Machine-learning estimates, not calculations

| Compound | Theory | Remark | Interfacial work of separation [J/m²] |
|---|---|---|---|
| rhombohedral Al₂O₃(11-23) with a cubic ScS(100) overlayer | ML-estimated r2SCAN+rVV10 | this method failed a lab check: work of separation | 1.56 |
| orthorhombic V₆Si₅(110) with an α-Ga(001) overlayer | ML-estimated r2SCAN+rVV10 | - | 2.44 |
| delafossite PtCoO₂(01-12) with a β-Mo₂N(001) overlayer | ML-estimated r2SCAN+rVV10 | - | 2.76 |
| Mg(0001) on B-ended MgB2(10−14) (aluminium diboride structure) | ML-estimated r2SCAN+rVV10 | this method has passed no lab check, and failed one on pairs that react | 1.58 |
| cubic ScPtSb(100) with a monoclinic Co₂Al₉(001) overlayer | ML-estimated r2SCAN+rVV10 | this method failed a lab check: work of separation | 2.55 |
| Be(0001)/LaAlO₃(10−14) (rhombohedral perovskite type) interface | ML-estimated r2SCAN+rVV10 | this method failed a lab check: a work of adhesion's change between two substrates | 1.26 |
| D03 Fe₃Al(110) with a bcc Na(100) overlayer | ML-estimated r2SCAN+rVV10 | - | 1.06 |
| P63/mmc Zn(0001) on Fd-3m LaRu2(110) | ML-estimated r2SCAN+rVV10 | - | 2.68 |
| P63/mmc Ti(10-11) on R-3m Ti5Al2C3(0001) | ML-estimated r2SCAN+rVV10 | - | 4.08 |
| hexagonal Be(0001) with a tetragonal WSi₂(101) overlayer | ML-estimated r2SCAN+rVV10 | - | 2.7 |
| tetragonal Sr₂TiO₄(001) with a cubic TbHg(100) overlayer | ML-estimated r2SCAN+rVV10 | this method failed a lab check: work of separation | 1.39 |
| α-CdP₂(100) with an orthorhombic TiSi(110) overlayer | ML-estimated r2SCAN+rVV10 | this method failed a lab check: work of separation | 1.12 |